Surrogate-model predictions

With surrogate HSE06, we obtain for K on C's site next to Sn on Si's site in 4H-SiC in P63mc a reaction energy gain for K_C(+1) + Sn_Si(0) → K_C–Sn_Si(+1) of 0.66 eV.
With ML-predicted HSE06, we obtain for C on Si's site next to interstitial Li in zinc-blende SiGe (an ordered alloy) a neutral binding energy of -0.06 eV.
Calculations on the 1NN complex of substitutional B on the Hf site with Sn at a site normally held by Hf in monoclinic HfO2 in P21/c with ML-HSE06 yield a binding energy for B_Hf(+1) + Sn_Hf(0) → B_Hf–Sn_Hf(+1) of 0.35 eV.
Calculations on Te at a site normally held by Ge paired with one Ru atom in place of a host Ge atom at nearest-neighbour distance in diamond-cubic Ge with ML-HSE06 yield an association energy for Ru_Ge(0) + Te_Ge(+2) + e⁻ → Ru_Ge–Te_Ge(+1) of 0.74 eV.
Calculations on one Cl atom in place of a host O atom and N at a site normally held by O on neighbouring sites in theta-Al2O3 in C2/m with ML-estimated HSE06 yield a binding energy (positive if they attract) (Cl_O(+1) + N_O(+1) → Cl_O–N_O(+2)) of -0.18 eV.
Calculations on C occupying one O site with one Ca atom in place of a host Zn atom as its nearest neighbour in wurtzite ZnO in P63mc with ML-estimated HSE06 yield a binding energy evaluated at mid-gap of -0.28 eV.
Calculations on the Ge_W-Ta_W complex in 2H-WSe2 with ML-HSE06 yield a binding energy for Ge_W(0) + Ta_W(-1) + h⁺ → Ge_W–Ta_W(0) of 0.01 eV.
With surrogate HSE06, we obtain for Zn on the Ce sublattice with Fe at an interstitial site as its nearest neighbour in fluorite CeO2 a binding energy (positive if they attract) (between neutral defects) of 5.04 eV.
With ML-estimated HSE06, we obtain for interstitial O directly beside a single Fe atom replacing B in bulk hexagonal BN a fixed-charge binding energy for Fe_B(+1) + O_i(0) → Fe_B–O_i(+1) of 1.3 eV.
Calculations on a complex of one N atom in an interstitial position and one Ca atom in place of a host Ga atom at nearest-neighbour separation in beta-Ga2O3 in C2/m with ML-HSE06 yield a binding energy for E_F pinned at the host's own trapped hole's level of 0.63 eV.
With estimated HSE06, we obtain for Al on Zn's site next to Si on In's site in InGaZnO4 in P2/m (an ordered alloy) a binding energy in the neutral charge state of -0.19 eV.
With ML-predicted HSE06, we obtain for a complex of B occupying one Ga site and Sc at a site normally held by Ga at nearest-neighbour separation in zinc-blende GaAs in F-43m a binding energy (positive if they attract) (B_Ga(0) + Sc_Ga(0) → B_Ga–Sc_Ga(0)) of 0.06 eV.
Calculations on Ga at a site normally held by In immediately neighbouring the Be_In substitutional defect in bixbyite In2O3 with ML-estimated HSE06 yield a neutral complex dissociation energy of 0.12 eV.
Calculations on C on S's site next to interstitial Fe in zinc-blende ZnS in F-43m with ML-estimated HSE06 yield a binding energy for C_S(0) + Fe_i(+2) → C_S–Fe_i(+2) of 1.24 eV.
With surrogate HSE06, we obtain for the first-neighbour pair formed by one Ga atom in place of a host Al atom and interstitial H in 2H-AlN an association energy for Ga_Al(0) + H_i(-1) → Ga_Al–H_i(-1) of 0.06 eV.
Calculations on C on N's site next to Zr on Ga's site in wurtzite GaN with ML-predicted HSE06 yield an association energy for C_N(-1) + Zr_Ga(+1) → C_N–Zr_Ga(0) of 0.5 eV.
With ML-predicted HSE06, we obtain for a complex of Li at an interstitial site and substitutional Sc on the Si site at nearest-neighbour separation in α-quartz SiO2 in P3221 a charge-neutral pair binding energy of 7.43 eV.
Calculations on Co at an interstitial site adjacent to Si occupying one Y site in bixbyite Y2O3 with surrogate HSE06 yield a complex binding energy, Si_Y(+1) + Co_i(0) → Si_Y–Co_i(+1) of 0.93 eV.
With ML-HSE06, we obtain for C substituting for O as a nearest neighbour of one Zn atom in place of a host Al atom in rhombohedral LaAlO3 an equilibrium binding energy at the valence band's top of 0.72 eV.
Calculations on a nearest-neighbor pair of a F_O substitution and a Cd atom occupying a Si site in sinoite (Si2N2O) with estimated HSE06 yield a complex binding energy, Cd_Si(-2) + F_O(+1) → Cd_Si–F_O(-1) of 2.94 eV.
With ML-HSE06, we obtain for an extra, interstitial Cr atom beside P in place of one Si atom in β-Si3N4 a binding energy of the +1 complex of 0.9 eV.
With surrogate HSE06, we obtain for In replacing an As atom beside a Cd_In substitution in CuAu-I ordered InGaAs2 in P-4m2 (an ordered alloy) a binding energy (positive if they attract) (Fermi level at the valence band's top) of 0.77 eV.
With ML-predicted HSE06, we obtain for the Li-on-Hf substitution next to the Al-on-Hf substitution in HfZrO4 in Pc (an ordered alloy) a neutral binding energy of 1.44 eV.
With ML-estimated HSE06, we obtain for an interstitial Li atom paired with a single H interstitial at nearest-neighbour distance in c-Si a charge-conserving binding energy for H_i(-1) + Li_i(+1) → H_i–Li_i(0) of 1.09 eV.